Estimates, from a fitted model

# ML-estimated electron effective mass [m0]; ML-estimated Young's modulus [gigapascals]
Ge0.9755Eu0.0245Se | 0.297 45
Sn0.95Ge0.05S | 0.269 46
Cs3Cu2Cl7 | 5.7 16
ordered Al0.5In0.5As | 0.085 90
B7Cl10 | 2.17 11
Cd1.45In1.04Sc0.06Sn0.45O4 | 0.204 140
Al0.06In0.94As | 0.0275 72
Cd1.15In1.36Y0.34Sn0.15O4 | 0.242 130
Hg0.4Be0.6Cr2Se4 | 0.265 80
MgSi0.08C0.92O3 | 1.40 160
Cd1.15In1.7Sn0.144Si0.006O4 | 0.221 130
Yb2Pb4Se2O5 | 2.01 71
Cd2Si (Fm-3m, No. 225) | 0.162 80
Cd1.2325Ca0.2175In1.1Sn0.45O4 | 0.222 140
P8Se9 | 1.28 21
ordered Se0.25S0.75Fe | 2.03 71
Ba(AgO)2 | 0.57 57
Ta2ZnS6 (C2/m) | 0.68 57
KNa0.95Cs0.05Se | 0.273 31
Pt0.78Ge1.22N2 (P63mc, No. 186) | 0.364 250
Mg0.95Fe0.05O | 0.62 290
Sr4Sn2P2O13 | 0.478 170
H0.57NbS1.43 | 0.65 140
Ca4Nb4SO17 | 2.86 110